Approximate values: calculated results with some random noise added.

The entry for CaAl2 on BeTe(001) (remark: this method failed its lab check) records the approximate r2SCAN with HSE06 band edges Schottky barrier to the valence band as about 1.34 eV.
For PtSeS on SnS (remark: this method failed a lab check: barrier for holes), the approximate r2SCAN+rVV10 with HSE06 band edges valence band offset ΔEv (positive if lower in PtSeS) is about 1.19 eV.
When the interface between Ge and the Si(001) substrate is treated with approximate HSE, the conduction band offset ΔEc (positive if lower in Si) is about 0.27 eV.
We consider cadmium substituted for aluminum or gallium at the interface between AlAs and the GaAs(001) substrate (1.56×10¹⁴/cm²), for which the approximate HSE segregation energy from bulk GaAs is about 0.10 eV.
Modelling the CoSi₂(110)/1L-PbI₂ junction with approximate r2SCAN+rVV10, one finds that the unrelaxed work of adhesion is 0.1 J/m^2.
System: a defect pair of S on the N site and Ge on the Ga site (S_N–Ge_Ga) in hexagonal GaN; functional: approximate r²SCAN; lowest calculated energy vs. the NN pair (charge +2, separation 3.73 Å): -0.27 eV.
The approximate r2SCAN+rVV10 with HSE06 band edges value of the conduction band offset ΔEc (positive if lower in As₂Se₃) for cubic KI(110) on a monoclinic As₂Se₃(010) substrate is about 2.13 eV.
The approximate r2SCAN with HSE06 band edges number for the Schottky barrier to the conduction band of the VN/GaSb(001) interface (remark: this method failed a lab check: a barrier's change between two contacts on one III–V crystal; this method failed a lab check: a barrier's change between two nitrides or other such compounds on Si or Ge) is about 0.5 eV.
The value we adopt for the approximate HSE complex binding energy (energy released on pairing) for neutral pair from neutral constituents of N on O's site next to a vacancy of O in α-Al2O3 (R-3c) is about 2.0 eV.
With the approximate HSE functional, the (-1/-2) double acceptor level above the valence band for Mo on W's site next to a vacancy of W in 2H-WSe2 (P63/mmc) works out to 0.97 eV.
In the case of P4/nmm SnO(001) on Imma Zn2SnO4(001) [spinel (100)], the valence band offset ΔEv (positive if lower in Zn₂SnO₄) from approximate r2SCAN+rVV10 with HSE06 band edges is 1.62 eV.
